Machine-learning estimates, not calculations

## monoclinic HfO2 (P21/c), Mn on Hf's site next to interstitial N
ML-HSE06 hybrid DFT results
association energy (neutral defects, positive = bound): 2.15 eV

## 3C-carborundum (F4̄3m), Au-on-Si substitution complexed with a C monovacancy
ML-estimated HSE06 hybrid DFT results
association energy ((Au_Si–V_C)⁻ from Au_Si²⁻ + V_C⁺, positive = bound): 3.95 eV